Estimated by a model fitted to DFT

YH₂(110) (Fm3̄m) on AlSb(110) (F4̄3m) was studied in ML-predicted r²SCAN+rVV10 (remark: this method failed a lab check: work of separation), where its work of separation per unit area equals 1.2 J m-2.

Within ML-predicted r²SCAN+rVV10, Pnma SrHfO3(010) on P4/nmm PbBrF(001) is found to have a work of separation per unit area of 0.5 J m-2.

Hf₃Ge(100) (P4₂/n) on ScB₁₂(100) (Fm3̄m) was studied in ML-predicted r²SCAN+rVV10, where its work of separation per unit area equals 5.2 J m-2.

Within ML-predicted r²SCAN+rVV10, MoSi₂(110) (I4/mmm) on BeF₂(101̄0) (P3₁21) (remark: this method failed a lab check: work of separation) is found to have a work of separation per unit area of 0.6 J m-2.

Within ML-predicted r²SCAN+rVV10, Ba₃SnO(111) (Pm3̄m) on TaS₂(0001) (P6₃/mmc) is found to have a work of separation per unit area of 1.9 J m-2.

Nb₃Si(100) (P4₂/n) on Cd₂GeAs₄(001) (Pnma) was studied in ML-predicted r²SCAN+rVV10 (remark: this method failed a lab check: work of separation), where its work of separation per unit area equals 2.5 J m-2.

Within ML-predicted r²SCAN+rVV10, P6/mmm ThNi2(10-10) on Pm-3m TmAu(110) is found to have a work of separation per unit area of 3.3 J m-2.

Within ML-predicted r²SCAN+rVV10, MoO₂(001) (P4₂/mnm) on NaN₃(011̄2) (R3̄m) (remark: this method failed a lab check: work of separation) is found to have a work of separation per unit area of 0.8 J m-2.

Within ML-predicted r²SCAN+rVV10, a film of CoAl(110) on B-terminated MgB₂(0001) (remark: this method has passed no lab check, and failed one on pairs that react) is found to have an interface separation energy of 4.8 J m-2.

Within ML-predicted r²SCAN+rVV10, MoO₂(001) (P4₂/mnm) on TiSi₂(001) (Cmcm) is found to have a work of separation per unit area of 2.1 J m-2.

Within ML-predicted r²SCAN+rVV10, TaN(101̄0) (P6̄m2) on YPt₂(100) (Fd3̄m) is found to have a work of separation per unit area of 2.3 J m-2.

PbClF(001) (P4/nmm) on K₂SiF₆(111) (Fm3̄m) was studied in ML-predicted r²SCAN+rVV10, where its work of separation per unit area equals 0.2 J m-2.